Estimates, from a fitted model

compound | ML-estimated heat of formation [eV per atom]
AmAs, -1.5
Al2U, -0.31
Sn6PaErGd6O25, -3.0
K2.88Th0.12Fe5O12 [Ia-3d], -1.7
Mg2U, 0.05
La6O15SiTh2, -3.8
NbU2, -0.04